triclinic K3Ca3P2N in P-1 / ML-r2SCAN meta-GGA / formation enthalpy -0.80 eV/atom
tetragonal ordered Hf0.5Zr0.5NiPdIn in P-4m2 / ML-r2SCAN meta-GGA / formation enthalpy -0.57 eV/atom
orthorhombic SrCa3Co7Ge2B24 in Cmmm / ML-r2SCAN meta-GGA / formation enthalpy -0.31 eV/atom
triclinic C9H8BrNO2 in P-1 / ML-r2SCAN+rVV10 / formation enthalpy -0.18 eV/atom